Estimates, from a fitted model

Columns: ML-estimated relative permittivity; ML-estimated Debye temperature [K]
Yb0.95Y0.05H3O3, 12.1 420
MgCd6Cr3O16, 9.9 330
SmMg2P2, 16.3 410
Fm-3m AlTaCa2Te6, 20.0 180
Ga2ErO5, 12.1 510
Bi2O2(SeO4), 38.6 280
P21/c NiAlAsO5, 6.7 510
Ir2Se3 (iridium sesquiselenide), 19.0 280
SrSiZrO5, 17.6 500
BaAs, 13.4 200
P-3c1 Cu4Nb2O9, 15.2 400
Ba2LuO6Ta, 32.4 420
Zr0.85Ti0.15Se2, 55 220
CdNiSe2O6, 8.9 340
Si3Sn0.98Ge0.02O8, 6.5 570
YSr4B5O13, 9.3 460
Ba2Fe4NiGe2O13, 12.9 390
MoAgNb2LiO9, 24.7 370
P212121 C6Br2O5F4, 3.46 180
Rb3Bi2Cl9, 12.4 160
MoH4I2O4, 6.6 180
TiNiLi2O4, 16.1 650
CoSe3, 17.7 330
Co1.85Fe0.15O3, 15.6 560